## amorphous 86GeO₂·14TiO₂
an ML model of a learned potential results
volumetric mass density: 3.22 g/cc

## amorphous Si₀.₅₃Ta₀.₃₄Al₀.₁₃O₁.₁₆₄N₀.₆₂₇
an ML model of a learned potential results
volumetric mass density: 4.64 g/cc

## amorphous Si₀.₈₉Ta₀.₁₁O₁.₅₄₆N₀.₃₃₉
an ML model of a learned potential results
volumetric mass density: 3.00 g/cc

## amorphous Ga₁₀As₂₉Te₂₄Se₃₇
an ML model of a learned potential results
volumetric mass density: 4.80 g/cc

## amorphous Ga₃₅Si₁₀Te₅₅
an ML model of a learned potential results
volumetric mass density: 4.82 g/cc

## amorphous 53.8Al₂O₃·31.9SrO·14.3Ga₂O₃
an ML model of a learned potential results
volumetric mass density: 3.42 g/cc

## amorphous Si44Ta41Y15 oxynitride with 40% N
an ML model of a learned potential results
volumetric mass density: 5.55 g/cc

## amorphous Sc59Te36Y5 oxynitride with 6% N
an ML model of a learned potential results
volumetric mass density: 4.37 g/cc